Machine-learning estimates, not calculations

Copper hopping between interstitial positions in 4H-SiC (+2 charge state) was studied in ML-predicted r²SCAN, where its migration barrier equals 1.77 eV.